Estimates, from a fitted model

# ML-estimated forbidden gap [eV]; ML-estimated formation enthalpy [eV/atom]; ML-estimated highest phonon frequency [cm-1]; ML-estimated melting point [kelvin]; ML-estimated linear coefficient of thermal expansion [10⁻⁶/K]
RbTmMo2O8, 3.72, -2.52, 960, 1400, 15.8
MgScCuS3, 2.12, -1.56, 370, 1500, 13.4
TlYS2, 2.08, -1.69, 270, 1600, 15.6
TlSeF, 1.89, -1.09, 310, 650, 26.1
Ag2MgSiS4, 3.27, -0.81, 530, 1200, 6.8
La3Re0.96Ni0.04O8, 1.88, -3.14, 810, 2100, 9.0
Co0.94Cu0.06Sb2Se4, 0.63, -0.30, 250, 860, 15.2
SrHgGeS4, 3.01, -0.99, 420, 1200, 13.5
LiSi2N2.9C0.1, 6.22, -1.29, 1000, 1800, 5.7
Bi2Se2S, 0.40, -0.32, 210, 980, 14.9
Ba4Pt0.3Ir0.7O6, 0.97, -2.45, 590, 1700, 12.9
La3LuSe5.25Te0.75, 1.27, -2.13, 210, 1800, 12.7
Rb2SnBr5.63I0.37 (Fm-3m, No. 225), 2.43, -1.41, 220, 790, 38.0
Rb2SnI3Cl3, 1.91, -1.34, 260, 690, 39.6
BeSnAs2, 1.20, -0.19, 550, 1200, 6.4
CaLi2GeSe4, 2.49, -1.24, 370, 1200, 18.9
In2.95Al0.05CuS5, 1.31, -0.69, 380, 1300, 10.0
Zn4InAgSe6, 1.82, -0.70, 240, 1400, 8.5
Ru0.97Co0.03Ge, 0.19, -0.34, 310, 1700, 10.1
Sn2Bi2S5 (P21/c, No. 14), 0.89, -0.44, 290, 980, 13.6
Ag2Se3O6, 3.25, -0.69, 780, 670, 21.5
Cu2Sn0.2Si0.8S3, 1.96, -0.54, 550, 1200, 9.2
AgSbCdS3, 1.91, -0.39, 330, 900, 13.9
Pb3Bi2(SCl4)2, 2.42, -0.99, 290, 750, 22.3
Eu2ZnSi2Se6O (P-421m, No. 113), 2.27, -1.51, 600, 1300, 11.5
In0.9Sb0.1Hg7S6Cl5, 2.49, -0.56, 380, 790, 26.1
GaCl2.85Br0.15, 5.42, -1.36, 430, 370, 26.2
Ho4Ti(SO)4, 0.99, -3.03, 610, 1900, 11.1
Na0.03K0.97Ti2F7, 6.05, -3.59, 600, 1100, 15.0
I-4 Cu2ZnSnS0.8Se3.2, 1.10, -0.51, 310, 1100, 9.8
LiGa0.9In0.1Te2, 2.01, -0.71, 350, 940, 10.5
NdScS0.12O2.88, 4.98, -3.85, 660, 2300, 8.6